Formula & Space group & Case & Functional & Remark & Result \\
\hline
junction between Si0.28125Ge0.71875 and GaAs0.3125P0.4375Sb0.25 on ZnSe(110) & - & - & ML-HSE06+SOC & this method failed a lab check & conduction band offset of GaAs0.3125P0.4375Sb0.25 with respect to Si0.28125Ge0.71875 0.30 eV \\
tetragonal Mn2Rh4SnTa & P4/mmm & (113) face & ML-r2SCAN & - & specific surface energy 1.98 J/m² \\
Ru in Mo at 550 K & - & - & ML-r2SCAN & - & grain-boundary segregation free energy ΔG_seg -0.96 eV \\
Rb5GeP3 & P21/c & - & ML-DD-r2SCANH with spin-orbit coupling & - & predicted electronic band gap 1.99 eV \\
monoclinic Ba8CaMg9ZnNi3 & C2/m & - & ML-r2SCAN & - & heat of formation -0.03 eV per atom \\
orthorhombic Ra24CrW7N32 & Pnma & interstitial nitrogen & ML-HSE06 & further charges may be stable & transition level ε(0/+) measured from the VBM 0.68 eV \\
Fe(100) [Im-3m] deposited on BaCl2(101) [Pnma] & - & - & ML-r2SCAN+rVV10 with HSE06 band edges & this method failed a lab check & n-type SBH 1.68 eV \\
monoclinic KAgBi2P4O14 & Pc & (010) face & ML-r2SCAN & - & specific surface energy 0.51 J/m² \\